# Predictions of a model fitted to DFT for known or invented materials (not first-principles results)

MgNi2IrB (space group No. 123) / ML-r²SCAN / elastic stiffness constant C12: 96 GPa
Ca4InSb (space group No. 123) / ML-r²SCAN / elastic stiffness constant C12: 18 GPa
Sc3Ag4Ga2 (space group C2/m) / ML-r²SCAN / elastic stiffness constant C12: 69 GPa
Y2Hf3Te2 (space group No. 139) / ML-r²SCAN / elastic stiffness constant C12: 62 GPa
CaPd4Ag8 (space group No. 139) / ML-r²SCAN / elastic stiffness constant C12: 69 GPa
Ca4LaCo10Pt (space group P4/mmm) / ML-r²SCAN / elastic stiffness constant C12: 50 GPa
Na3LaPu2Te6 (space group No. 12) / ML-r2SCAN+rVV10 / elastic stiffness constant C12: 18 GPa
C18H26Sr4O12Zn (space group P-1) / ML-r2SCAN+rVV10 / elastic stiffness constant C12: 20 GPa
Ba3Sr5S8 (space group R-3m) / ML-r²SCAN / elastic stiffness constant C12: 28 GPa
HfV5N6 (space group C2/m) / ML-r²SCAN / elastic stiffness constant C12: 132 GPa
Ca2GeP2 (space group No. 2) / ML-r2SCAN+rVV10 / elastic stiffness constant C12: 32 GPa
Ta10Al7Ag14Ru2W (space group No. 107) / ML-r²SCAN / elastic stiffness constant C12: 102 GPa
CaBaSe2 (space group P-1) / ML-r²SCAN / elastic stiffness constant C12: 25 GPa
Sr4PdMg3 (space group No. 25) / ML-r²SCAN / elastic stiffness constant C12: 17 GPa
Sc2Sn2Se (space group No. 115) / ML-r²SCAN / elastic stiffness constant C12: 59 GPa
V3Mo2Pt2Rh5 (space group No. 9) / ML-r²SCAN / elastic stiffness constant C12: 191 GPa
Cr3PdP4 (space group Ama2) / ML-r²SCAN / elastic stiffness constant C12: 55 GPa
WRhIrPd (space group No. 47) / ML-r²SCAN / elastic stiffness constant C12: 234 GPa
K7BaY2B15O30 (space group No. 155) / ML-r²SCAN / elastic stiffness constant C12: 34 GPa
NaTm2TaO6 (space group P21/c) / ML-r²SCAN / elastic stiffness constant C12: 95 GPa
YAlAs2 (space group No. 141) / ML-r2SCAN+rVV10 / elastic stiffness constant C12: 53 GPa
Sc3Pd2Zn (space group No. 123) / ML-r²SCAN / elastic stiffness constant C12: 85 GPa
Ta2FeMo4Au (space group P-3m1) / ML-r²SCAN / elastic stiffness constant C12: 169 GPa
Y18InCo6Te3Pd5 (space group No. 162) / ML-r2SCAN+rVV10 / elastic stiffness constant C12: 46 GPa